Estimates for ideal, clean interfaces

Crystal & Method & Remark & Work of separation per unit area [J/m^2] \\
\hline
hexagonal WN(10$\bar{1}$0)/monoclinic Ta$_{2}$O$_{5}$(100) & ML-estimated r2SCAN+rVV10 & this method failed a lab check: work of separation & 1.02 \\